Predictions of a model fitted to DFT for real and hypothetical materials:

ML-r²SCAN+rVV10 gives HfO$_2$(011) [Pbca] on a SrO$_2$(001) [I4/mmm] substrate a shortest film–substrate distance of 2.19 Å.
ML-r²SCAN+rVV10 gives TaTe$_2$(20$\bar{1}$) [C2/m] on a Pb$_2$ZrTiO$_6$(100) [I4mm] [perovskite (110)] substrate a shortest film–substrate distance of 3.15 Å.